Machine-learning estimates, not calculations

SiC(111)B (F-43m) deposited on cubic KCl(100) was studied in ML-estimated r2SCAN+rVV10, where its work of separation (WoS) equals 0.51 J/m².
P6/mmm BaAg5(0001) on P63/mmc Hf(0001) was studied in ML-estimated r2SCAN+rVV10, where its work of separation (WoS) equals 2.84 J/m².
Within ML-estimated r2SCAN+rVV10, Fm-3m Co(100) on I-42m NiSi3P4(100) (remark: this method failed a lab check: work of separation) is found to have a work of separation (WoS) of 3.37 J/m².
Within ML-estimated r2SCAN+rVV10, P63mc GaN(10-10) on Pna21 ZnSiN2(100) is found to have a work of separation (WoS) of 4.28 J/m².